Surrogate-model predictions

estimated r²SCAN+rVV10 predicts that MnGa(001) on a Nd$_2$O$_3$(01$\bar{1}$1) substrate (remark: this method failed a lab check: work of separation) has a work of separation of 1.38 J/m².

estimated r²SCAN+rVV10 gives tetragonal PbTiO$_3$(100) on a HfSe$_3$(001) substrate a work of separation of 0.44 J/m².

estimated r²SCAN+rVV10 gives WSi$_2$(001) on a CoB(110) substrate a work of separation of 4.01 J/m².

estimated r²SCAN+rVV10 predicts that MgAs$_4$(101) on a ZnO(10$\bar{1}$0) substrate has a work of separation of 1.21 J/m².